AgAlBr3Cl (P1, no. 1) was studied in ML-r2SCAN+rVV10, where its estimated band-gap energy equals 3.72 eV. HgCaV2O6 (Cmc21) was studied in ML-r2SCAN+U, where its estimated band-gap energy equals 1.39 eV.